Crystal	Space group	Functional	Hole effective mass [m₀]
Au2ZnO4	I4_1/a	ML-r2SCAN	2.6
MoTiSr3O8	R3m	ML-r2SCAN	3
Co2KCsBr6Cl2	P-1	ML-r2SCAN+U+rVV10	5
NaK2(NH)(NH2)	Pm	ML-r2SCAN	4
MgV3O13P3	P2_1/m	ML-r2SCAN+U	8
NiNa2RbO2	I4/mmm	ML-r2SCAN	14
YLaNa2Te4	P2/m	ML-r2SCAN	0.7
AgCs2As	Cmcm	ML-r2SCAN+rVV10	2.4